# Predictions of a model fitted to DFT for known or invented materials

Calculations on the tetragonal Ag2MgSnTe4 (100) surface in I-4 (from the bulk band edges) with ML-hybrid DFT (HSE06) yield an E_vac − E_CBM of 4.75 eV.

With ML-DFT (r2SCAN), we obtain for hexagonal MnRu3 in P63/mmc a spin polarization ratio at the Fermi energy (absolute value) of 6.4 %.

With ML-DFT (r2SCAN), we obtain for orthorhombic Ca6Mn6Sc in Immm a lowest of the three principal unscreened plasma energies of 1.41 eV.

With ML-DFT (r2SCAN), we obtain for PtNi3 in Pmmm a ρ0λ along the best axis of 5.59 ×10⁻¹⁶ Ω m².